HgPSeTe2 (P-1, triclinic)
functional: ML-r²SCAN+rVV10
heat of formation: -0.1 eV/atom

C7H10ClN3O3S (P-1, triclinic)
functional: ML-r²SCAN+rVV10
heat of formation: -0.3 eV/atom

CsBC4N4 (I41/a, tetragonal)
functional: ML-DFT-r2SCAN
heat of formation: -0.1 eV/atom

Au2OSe2 (R-3m)
functional: ML-HSE06+D3
heat of formation: 0.0 eV/atom

HfMoAg6 (P-4m2, tetragonal)
functional: ML-DFT-r2SCAN
heat of formation: 0.2 eV/atom

GaSi2Ni2Sb (P-62m, hexagonal)
functional: ML-DFT-r2SCAN
heat of formation: -0.2 eV/atom

Ba2SrV2O8 (R3m)
functional: ML-HSEsol
heat of formation: -3.0 eV/atom

Ag2Cr2SbS6 (C2/m)
functional: ML-DFT-HSE06
heat of formation: -0.6 eV/atom

Cu3GaS4 (Pmn21, orthorhombic)
functional: ML-DFT-r2SCAN
heat of formation: -0.5 eV/atom

Ra3MnTc2O9 (C2/m)
functional: ML-r²SCAN+U
heat of formation: -2.4 eV/atom

Nb3Rh3Pd2 (Immm)
functional: ML-DFT-r2SCAN
heat of formation: -0.4 eV/atom

Sc3C3N5 (P21/m)
functional: ML-DFT-r2SCAN
heat of formation: -1.1 eV/atom